Surrogate-model predictions

Q: What does ML-predicted r²SCAN give for diffusion of silicon-site oxygen via silicon vacancies in SiC (silicon carbide) (space group P6₃mc) (4H, q=-2)?
A: The migration barrier is 6.18 eV.

Q: What does surrogate r²SCAN give for diffusion of interstitial cadmium in HfO₂ (hafnium dioxide) (space group Pca2₁) (polar orthorhombic, q=+2)?
A: The migration barrier is 1.61 eV.

Task: estimate the ML-r²SCAN result for diffusion of interstitial palladium in AlAs (aluminum arsenide) (space group F4̄3m) (zinc-blende, q=+1).
Answer: migration barrier 0.35 eV

Q: What does ML-estimated HSE give for diffusion of zirconium-site aluminum via zirconium vacancies in ZrO₂ (zirconium oxide) (space group P4₂/nmc) (tetragonal, q=-5)?
A: The migration barrier is 2.71 eV.

Task: estimate the ML-estimated HSE result for W migration by the vacancy mechanism in ZnS (space group F-43m) (zinc-blende, on Zn's site, paired with a vacancy of Zn, charge +2).
Answer: migration barrier 2 eV

Task: estimate the estimated r²SCAN result for Ta migration by the interstitial mechanism in SiGe (space group F-43m) (ordered zinc-blende, charge +2).
Answer: migration barrier 2.21 eV